Compound  Symmetry  Functional  Predicted logarithmic volume derivative of the minimum direct bandgap [eV]
HgMn(SeScN)4  I-4  ML-DFT (r2SCAN)  -0.33